Surrogate-model predictions

P42/mnm IrO2(100) deposited on P63/mcm Ti5Si3(10-11) by estimated r2SCAN+rVV10 → work of separation 5.51 J/m²